Surrogate-model predictions

| Formula | Symmetry | Case | Theory | Remark | Result |
|---|---|---|---|---|---|
| α-Al2O3 | - | Cu on the Al sublattice in the first coordination shell of the Ta_Al substitutional defect | ML-predicted HSE06 | shallow levels aren't counted | -2/-3 level, VBM-referenced 7.95 eV |
| ZnTe | - | Re_int [+2], zinc-blende | ML-predicted r2SCAN | - | hopping barrier for long-range diffusion 1.09 eV |
| diamond cubic Si | - | Pd at a Si site paired with a Fe_i interstitial | ML-HSE06 | - | binding energy (positive if they attract) (Pd_Si(0) + Fe_i(+1) → Pd_Si–Fe_i(+1)) 0.71 eV |
| Sc2O3 | Ia-3 | Sc-site Hf with an adjacent Sc vacancy [-2], bixbyite | ML-predicted HSE06 | - | migration barrier 3.17 eV |